Estimates, from a fitted model

This thesis concerns Bi6Ti2S7O6, which has an ML-estimated bulk modulus of 72 GPa.

This thesis concerns La15SmO24 [C2], which has an ML-estimated bulk modulus B of 120 GPa.

- SmFe4Ge12: ML-estimated bulk modulus ~ 107 gigapascals